Values estimated by a neural network for known or invented materials (not simulated directly):

1. Y4Au3Zn (Pmm2, orthorhombic): ML-r²SCAN free-carrier plasma frequency 3.34 eV
2. Mn8Ni7Rh2Au3 (R3m, rhombohedral): ML-r²SCAN free-carrier plasma frequency 3.58 eV
3. Nb3In5Mo2Se5S5 (P3m1, trigonal): ML-r²SCAN free-carrier plasma frequency 1.90 eV
4. HfMn3Cu4Sn4S16 (Imma, orthorhombic): ML-r²SCAN free-carrier plasma frequency 1.25 eV
5. RuCo2 (Immm, orthorhombic): ML-r²SCAN ħω_p (r²SCAN) 5.88 eV
6. FeZnTi4 (I4/mcm, tetragonal): ML-r²SCAN free-carrier plasma frequency 2.20 eV
7. LaZn4 (I4/mmm, tetragonal): ML-r2SCAN+rVV10 free-carrier plasma frequency 5.43 eV
8. GeCoIr (P6_3/mmc, hexagonal): ML-r²SCAN free-carrier plasma frequency 3.26 eV
9. Sc4Zn (I4/mmm, tetragonal): ML-r2SCAN, from the Fermi surface ⟨ωp⟩ 2.60 eV
10. Sc4HfAl3 (P4/mmm, tetragonal): ML-r²SCAN free-carrier plasma frequency 2.91 eV
11. MoCuZn3 (Cmcm): ML-r²SCAN free-carrier plasma frequency 3.84 eV
12. Al8RuIn2 (Immm, orthorhombic): ML-r²SCAN free-carrier plasma frequency 4.98 eV